Estimates, from a fitted model

Columns: ML-estimated coefficient of linear thermal expansion [10⁻⁶/K]; ML-estimated Young's modulus [GPa]; ML-estimated formation enthalpy [eV/atom]; ML-estimated highest phonon frequency [cm⁻¹]; ML-estimated thermal conductivity [W/(cm K)]
Y0.7056La0.0784Lu0.196Bi0.02VO4 is 4.4 128 -3.15 896 0.061
GeC (germanium carbide) is 3.4 368 0.12 772 5.4
Tb2Se3 (terbium(III) selenide) is 13.0 86 -2.11 212 0.0136
SbSe2 is 17.6 35.4 -0.21 254 0.0135
Ga0.9885Al0.9885Fe0.028Si0.995O5 is 6.2 224 -2.98 1090 0.057
tantalum zirconium carbide (Ta0.9Zr0.1C0.98) is 7.0 513 -0.76 673 0.372
Al2Ge6Be3O18 is 0.8 172 -2.46 1069 0.076
vanadium germanide (VGe3) is 13.3 215 -0.12 288 0.109